These calculated values have been blurred a little, so none is exact.

The approximate r2SCAN meta-GGA prediction for the vacancy formation energy of diffusion of W-site Cr via W vacancies in bcc tungsten (#229) (remark: The final single points moved r2SCAN's barrier by +0.25 eV, so it depends on the k-points, or on which electronic state a run finds) is 3.87 eV.
We report the approximate HSE06 hybrid DFT charge-state transition level (4+/2+) under the CBM for the C-C pair (CP–CP) in zinc-blende indium phosphide (#216) (remark: at or just beyond a band edge in HSE06) as 0.98 eV.
The approximate HSE06 hybrid DFT prediction for the energy barrier for three-dimensional migration of Cl migration by the interstitial mechanism in LiTaO3 (R3c, rhombohedral, charge -1) (remark: In r2SCAN another form that isn't compact lies up to 0.3 eV below the one that the barrier counts from) is 1.2 eV.
In this work, the upper limit of the migration energy for three-dimensional diffusion for Ni migration by the interstitial mechanism in GeO2 (P3121, α-quartz, charge +2, unpaired electrons: 2) at the approximate r2SCAN meta-GGA level is 1.8 eV.
The entry for N incorporated on As or P sites at the In0.5Ga0.5As/InP(001) heterojunction interface (1.43×10¹⁴ per cm²) records the approximate r2SCAN meta-GGA E_seg (relative to bulk InP) as about 0.03 eV.
The entry for ZnSe/MgS0.6875Se0.25Te0.0625 on a (110) GaAs substrate records the approximate HSE06+SOC CBO (MgS0.6875Se0.25Te0.0625 relative to ZnSe) as 0.30 eV.
In approximate r2SCAN (VASP, relaxed, force limit: 0.01, spin orbit: False), the ΦBn shift associated with In for Si in plane 2 (site 4, with 2 Hf and 4 Si as neighbours) at a contact of amorphous Hf0.50Si0.50 on Si, sample 3 is about 0.1 eV.
Approximate r2SCAN meta-GGA | Cu interstitial migration in hexagonal lanthana (#164, +1 charge state) | upper limit of the migration energy for three-dimensional diffusion | about 1.22 eV
Next is a film of Ruddlesden-Popper Ba2ZrS4(001) on orthorhombic Pb3O4(100), where approximate r2SCAN+rVV10 with HSE06 band edges puts the CBO (Ba2ZrS4 relative to Pb3O4) at -0.37 eV.
Approximate HSE06 hybrid DFT puts the maximum E_saddle among steps that move the dopant for diffusion of O-site F via O vacancies in rutile titanium dioxide (#136, +3 charge state) (remark: The guest and the vacancy have formal charges of one sign, so they may repel, and be kept together only by the definition) at about 0.81 eV.
For the Hf-La pair (HfZr–LaZr) in monoclinic zirconium dioxide (#14) (remark: the host may rearrange around Hf_Zr–La_Zr(+1)), we find the approximate HSE06 hybrid DFT charge-state transition level (2+/+) under the CBM to be 4.97 eV.
For Sn-doped Au at 500 K, the free energy of grain boundary segregation expected from approximate r2SCAN meta-GGA is -0.49 eV.
For the ΦBn shift for Ga for Ge in plane 5 (site 5, with 3 Ge and 1 Si as neighbours) at a contact of amorphous Ti0.50(Si,Ge)0.50 on Si0.5Ge0.5, wide sample 3, the approximate r2SCAN (VASP, relaxed) value is about 0.35 eV.
Method: approximate r2SCAN+rVV10 with HSE06 band edges; property: VBO (WO3 relative to LaAlO3); structure: a film of tetragonal WO3(001) on cubic LaAlO3(100); value: about -0.59 eV.
Applied to the Ge-Ge pair (GeY–GeY) in cubic yttria (#206), approximate HSE06 hybrid DFT gives the metastable charge-state transition level (2+/+) under the CBM as about 2.3 eV.
Estimated E(d = 4.56 Å) − E(nearest pair) for q = -1 (lowest found) for the Al-Hf pair (AlZr–HfZr) in monoclinic zirconium dioxide (#14) (approximate r2SCAN meta-GGA): -0.03 eV.
